## orthorhombic AlZr3N5 (Cmcm, No. 63)
ML-r2SCAN results
formation energy from the elements: -1.65 eV atom⁻¹

## amorphous Si0.76Ti0.24O1.455N0.364
ML-r2SCAN results
remark: a learned potential made the glass
predicted band gap including tail states: 2.17 eV

## tetragonal Ba2PdAl4Si3 (P-4m2, No. 115)
ML-r2SCAN results
ωp: 3.25 eV

## amorphous Ca3Ge3Se94
ML-r2SCAN+rVV10 results
remark: a learned potential made the glass
formation energy per atom: 0.02 eV atom⁻¹

## orthorhombic Si5O4N4 (Pmc21, No. 26)
ML-r2SCAN results
ε_elec from r2SCAN: 3.00

## tetragonal MgIn2SnAs4 (I-42m, No. 121), H interstitial
an ML model of the study of a defect (r2SCAN+rVV10, against HSE06's band edges, with one trapped carrier's self-interaction removed) results
remark: further charges may be stable
mid-gap defect formation energy in the most favourable chemical-potential limit: 1.35 eV

## Ba4Ge6Te2SeS3 (I222)
ML-r2SCAN+rVV10, without spin-orbit coupling, over all directions results
CBM effective mass: 0.44 mₑ

## Lu2(SO4)3 (Pbcn)
ML-HSE06 results
static dielectric constant ε0: 5.92

## amorphous Ge8S63Se29
ML-r2SCAN+rVV10 results
remark: a learned potential made the glass
Young's modulus: 10.6 GPa

## rhombohedral Zn3In2Se6 (R3, No. 146), Sc replacing Zn
ML-r2SCAN+rVV10 with HSE06 band edges results
remark: further charges may be stable
acceptor ionization energy (0/-): 2.01 eV

## monoclinic Hf2PdAl (P2/m, No. 10)
ML-r2SCAN results
formation energy from the elements: -0.52 eV atom⁻¹

## Sc4CoNi3 (P4/mmm)
ML-r2SCAN results
ωp: 5.08 eV

## Pd2Ga/GaN (000-1) interface
ML-r2SCAN with HSE06 band edges results
remark: this method failed a lab check
n-type SBH: 2.08 eV

## monoclinic AgSe2O5 (C2/c, No. 15), neutral O monovacancy, O-rich
ML-HSE06 results
formation energy: 1.31 eV

## hexagonal TaAs (tantalum arsenide) (P63/mmc, No. 194), (10-10) surface plane
ML-r2SCAN results
H adsorption energy (r2SCAN): -0.76 eV

## Mn (P4132), dilute Al solute
ML-r2SCAN results
enthalpy of dissolution of the solute from its elemental form: -0.66 eV

## amorphous N0.6Hf0.4O2.3 on monolayer WS2
ML-r2SCAN with hybrid band edges results
remark: a learned potential made the glass; this method failed a lab check
conduction-edge offset (N0.6Hf0.4O2.3 minus WS2): 0.86 eV

## Cs2MoOCl5 (Cmcm)
ML-r2SCAN+U results
predicted bandgap: 2.39 eV

## orthorhombic CeAuAl (Pnma, No. 62)
ML-r2SCAN results
formation energy from the elements: -0.75 eV atom⁻¹

## amorphous 71GeO2–29TiO2 (mol%)
ML-HSE06 results
remark: a learned potential made the glass
predicted band gap including tail states: 4.63 eV

## tetragonal Ca2OSe (001) (I-42d, No. 122), from the bulk band edges
ML-HSE06 results
ionization energy: 4.97 eV

## Pa-3 CoS2(100) on Fm-3m NaCl(100)
ML-r2SCAN+rVV10 results
remark: this method failed a lab check
work of separation: 0.34 J m⁻²

## K (110)/Sr-terminated SrSnO3 (010)
ML-r2SCAN+rVV10 with HSE06 band edges results
n-type SBH: 0.01 eV

## Mg2Sr3Ga2 (C2/m)
ML-r2SCAN results
ωp: 3.02 eV